| Compound | Symmetry | Theory | Predicted electronic band gap [eV] |
|---|---|---|---|
| Rb₂Al(FO₃)₆ | R3̄ | ML-HSE06 | 0.2 |
| Cs₂KGdI₆ | Fm3̄m | ML-HSE06 | 4.2 |